These calculated values have been blurred a little, so none is exact.

Approximate r²SCAN E(-2/-3) - E$_{VBM}$ for a Mo vacancy defect paired with substitutional Ti on the Mo site (Vac$_\text{Mo}$–Ti$_\text{Mo}$) in 2H-molybdenum disulphide (remark: Ti_Mo–v_Mo(-3) may not be converged): 1.2 eV.
The interface segregation energy with respect to a bulk-like site in GaAs for cadmium sitting on gallium or indium sites where the In$_{0.5}$Ga$_{0.5}$P layer meets the underlying GaAs(001) (2D concentration of 1.56×10¹⁴ atoms per cm²), according to approximate HSE, is about -0.09 eV.
We consider the C–vacancy pair moving on the N sublattice in titanium nitride (TiN), for which the approximate r²SCAN highest transition-state energy among solute hops is about 5.0 eV.
We report the approximate r²SCAN upper-bound estimate of the three-dimensional migration energy barrier for the Si–vacancy pair moving on the Sn sublattice in rutile tin dioxide (P4$_2$/mnm, q=-4) as about 2.62 eV.
We consider substitutional Sc on the Zr site paired with substitutional Ca on the Zr site (Sc$_\text{Zr}$–Ca$_\text{Zr}$) in monoclinic zirconium dioxide (remark: the host may rearrange around Ca_Zr–Sc_Zr(0); the host may rearrange around Ca_Zr–Sc_Zr(-1)), for which the approximate HSE E$_{CBM}$ - E(0/-1) is about 4.07 eV.
Note that the approximate HSE binding energy of the complex (positive if bound) for neutral defects for substitutional P paired with substitutional Bi (P$_\text{Ge}$–Bi$_\text{Ge}$) in germanium (Ge) is about 1.05 eV.
With approximate HSE, the binding energy of the complex (positive if bound) for Fermi level at the host's own trapped hole's level for Nb on Ti's site next to interstitial H in rutile TiO2 (P42/mnm) (remark: sensitive to the host's soft mode) is 0.27 eV.
Estimated metastable E(+1/0) - E$_{VBM}$ for substitutional S on the O site paired with substitutional P on the Si site (S$_\text{O}$–P$_\text{Si}$) in α-quartz silica (approximate HSE): about 6.26 eV.
The E(+1/0) - E$_{VBM}$ obtained with approximate PBE0 for an O vacancy defect paired with substitutional N on the O site (Vac$_\text{O}$–N$_\text{O}$) in monoclinic ordered Hf$_{0.5}$Zr$_{0.5}$O$_2$ (Pc, ordered alloy structure) (remark: a level of N_O–v_O may be missing) is about 4.54 eV.
If approximate r²SCAN is used for indium replacing germanium or silicon at the interface between the Ge layer and the Si$_{0.25}$Ge$_{0.75}$(001) substrate (2D concentration of 0.79×10¹⁴ atoms per cm²) (remark: the alloy is an ordered stand-in), the resulting interface segregation energy with respect to a bulk-like site in Si$_{0.25}$Ge$_{0.75}$ is about -0.09 eV.
Method: approximate r2SCAN (Ansatz, on VASP's structure); property: electron barrier height shift; structure: Si-site Ga at the junction of amorphous Ti$_{0.50}$(Si,Ge)0.50 with Si$_{0.5}$Ge$_{0.5}$ (sample no. 13, layer 1, site no. 1, local environment: 2 Ge, 2 Si); value: about 0.07 eV.
For In0.125Ga0.875As0.4375P0.5625/AlAs0.125P0.875 on Al0.375Ga0.625P(001), the approximate HSE06 + spin-orbit coupling valence-band offset (In$_{0.125}$Ga$_{0.875}$As$_{0.4375}$P$_{0.5625}$ minus AlAs$_{0.125}$P$_{0.875}$) is 0.86 eV.
